Estimated by a model fitted to DFT

* Fm-3m CrN(100) on Pnma LaFeO3(100): ML-predicted r2SCAN+rVV10 work of separation 1.54 J/m²
* P42/n Ag4SiO4(110) on Pna21 BeSiN2(010): ML-predicted r2SCAN+rVV10 work of separation 1.91 J/m²
* TbHg(111) covered by Ag(111): ML-predicted r2SCAN+rVV10 work of separation 1.95 J/m²
* ZnCr$_2$O$_4$(100) covered by YbIn(100): ML-predicted r2SCAN+rVV10 (remark: this method failed a lab check: work of separation) work of separation 3.09 J/m²
* Sb(0001)/WSi$_2$(001) interface: ML-predicted r2SCAN+rVV10 (remark: this method has passed no lab check, and failed one on pairs that react) work of separation 1.11 J/m²
* Sn(110) covered by TaO$_2$(110): ML-predicted r2SCAN+rVV10 work of separation 1.05 J/m²
* Pd(100) covered by Nb$_3$Te(100): ML-predicted r2SCAN+rVV10 work of separation 4.42 J/m²
* TlBiTe$_2$(0001) covered by cubic CdSe(111)A: ML-predicted r2SCAN+rVV10 work of separation 0.43 J/m²